Properties predicted by machine learning for materials that may not exist

We ran ML-r2SCAN+U on SmFe15BiSi15O48 [P1] (remark: 4f moments left out) and found that its energy advantage of parallel spin alignment over the best alternative arrangement is -4 meV per magnetic atom.

When orthorhombic Ba3FeCu [Pmmn, orthorhombic] is calculated with ML-r2SCAN meta-GGA, the Im ε_inter at ħω = 0.5 eV is 39.7.

We ran ML-r2SCAN with HSE06 band edges on antisite Y on the Sc sublattice in cubic Sc3YO6 [Ia-3, cubic] (defect formation energy minimized over growth conditions) (remark: further charges may be stable) and found that its defect formation energy at the valence band maximum (q = 0) is 0.02 eV.

We ran ML-r2SCAN+U on trigonal ZnMnMoO6 [P-31c, trigonal] (at a temperature of 300 K) and found that its mode-heat-capacity-weighted average anharmonic linewidth as a percentage of frequency is 3.20.

When orthorhombic Pb4NiTaO8 [Cmmm, orthorhombic] is calculated with ML-r2SCAN+U shifted to the HSE06 gap, the refractive index n in the crystallographic c direction at λ = 589 nm is 2.68.

When tetragonal Y12Ti2Al3C6S13 [P4/mmm, tetragonal] is calculated with ML-r2SCAN meta-GGA, the lowest of the three principal unscreened plasma energies is 0.65 eV.

We ran ML-r2SCAN+rVV10 and r2SCAN on BeAl2Te3O [P1] and found that its hole polaron coupling constant (Froehlich alpha) is 0.67.

When triclinic ordered CsTe0.4375Se0.0625S1.5 [P-1, triclinic] (at a temperature of 300 K) is calculated with ML-r2SCAN+rVV10, the phonon thermal conductivity for a grain size of 100 nm is 0.330 W/(m·K).

When YLaOSe2 [P4/nmm] (at 300 K) is calculated with ML-r2SCAN+rVV10, the κL along c is 1.53 W/(m·K).

We ran ML-r2SCAN meta-GGA on KTP-type KSnO(AsO4) and found that its energy spacing of the two uppermost valence bands is 0.004 eV.

When orthorhombic Ta7CrGa7Co7SeS36 [Pnma, orthorhombic] is calculated with ML-r2SCAN+rVV10, the κ_min is 0.722 W/(m·K).

When Ni2SnO5 [I212121] is calculated with ML-r2SCAN meta-GGA, the total magnetic moment per atom is 0.159 μB per atom.